These notes report only estimates from a machine-learned model of what the named methods would give, not calculations or measurements. Some random noise has been added.

For silver(001) on titanium nitride (001) with aluminum at 13.7 atoms per nm² between them (remark: this method has passed no lab check, and failed one on pairs that react), the estimated r2SCAN+rVV10 interfacial work of separation is about 1.76 J m-2.
For the pairing energy (neutral pair from neutral constituents, > 0 is attractive) for Cu in an interstitial position next to substitutional Co in Si-I, the estimated HSE06 value is 2.0 eV.
In the case of the silver(001)/magnesium fluoride (110) junction incorporating 10.1 sulfur atoms per square nanometre (remark: this method failed a lab check: a work of adhesion's change between two substrates), the work of adhesion (energy per area to part the interface into relaxed surfaces, leaving the impurity where the energy is lower) from estimated r2SCAN+rVV10 is about 0.4 J m-2.
The estimated r2SCAN+rVV10 functional places the work of separation after relaxation for an interface holding 1.3e15 carbon atoms per square centimetre between magnesium(0001) and dititanium nitride (111) (remark: this method has passed no lab check, and failed one on pairs that react) at 2.14 J m-2.
Entry for an extra ruthenium atom between lattice sites at the boundary between germanium(001) and a film of zirconium monosilicide (remark: an idealized interface): estimated r²SCAN segregation energy (minimum dopant energy over interface sites minus its energy within the semiconductor) = -3.3 eV.
For a single cobalt interstitial at the interface of amorphous yttrium oxide on silicon(001) (remark: an idealized interface; a learned potential made the glass), we find the estimated r²SCAN segregation energy per dopant atom to be -0.26 eV.
Here the work of adhesion (energy per area to part the interface into relaxed surfaces, leaving the impurity where the energy is lower) for the silver(001)/titanium nitride (110) interface with 10.6 atoms/nm² of nitrogen (remark: this method has passed no lab check, and failed one on pairs that react) is given by estimated r2SCAN+rVV10 as 1.7 J m-2.
Using estimated r²SCAN, we find that the bulk-to-interface segregation energy for tantalum at an interstitial site at an interface site in the amorphous Y<sub>0.9</sub>Hf<sub>0.1</sub>O<sub>1.55</sub>/SiGe<sub>3</sub>(001) stack (remark: an idealized interface; a learned potential made the glass) is about -4.1 eV.
Here the segregation energy (final minus initial energy as the dopant leaves the semiconductor interior for the best interface site) for a substitutional selenium atom at an interface site in the ScNi<sub>2</sub>Ga/silicon(001) stack (remark: an idealized interface) is given by estimated r²SCAN as -1.9 eV.
Entry for a single germanium atom replacing Si at the plane of contact between HfZn<sub>2</sub> (relaxed from COD 7221109) and silicon(001) (remark: an idealized interface): estimated r²SCAN energy of segregation (dopant at the optimal interface site minus dopant in the semiconductor) = 0.0 eV.
The sequential binding energy (energy with which the preformed neutral cluster holds one further neutral interstitial) for the defect in Si made by adding one aluminum atom in an interstitial position to a vacancy decorated with one Zn on adjacent substitutional sites, according to estimated HSE06, is about 5.1 eV.
